hexagonal Hg3Be4Se7 [P63] | ML-DFT (r2SCAN) | bulk modulus K: 63 GPa
orthorhombic Y7CrSi16 [Pmmm] | ML-DFT (r2SCAN) | bulk modulus K: 91 GPa
tetragonal Mg4HgS5 [I4/m] | ML-r2SCAN+rVV10 | bulk modulus K: 83 GPa
hexagonal Zn9O6N2 [P63/mmc] | ML-DFT-PBEsol | bulk modulus K: 143 GPa
trigonal NdBiO3 [P-31m] | ML-r2SCAN+rVV10 | bulk modulus K: 65 GPa
orthorhombic Li2FeCrO4 [Imma] | ML-r2SCAN+U | bulk modulus K: 139 GPa
rhombohedral Sr3In2Al7 [R-3m] | ML-DFT (r2SCAN) | bulk modulus K: 54 GPa
triclinic SrZr6O13 [P-1] | ML-DFT (r2SCAN) | bulk modulus K: 156 GPa
Ga11Se12S4 [R3m] | ML-r2SCAN+rVV10 | bulk modulus K: 37 GPa
Cr2SnSe5 [Pnna] | ML-r2SCAN+rVV10 | bulk modulus K: 38 GPa
monoclinic Ni2MnAu [P21/m] | ML-r2SCAN+rVV10 | bulk modulus K: 170 GPa
hexagonal Hf4GaAlC2 [P-6m2] | ML-DFT (r2SCAN) | bulk modulus K: 148 GPa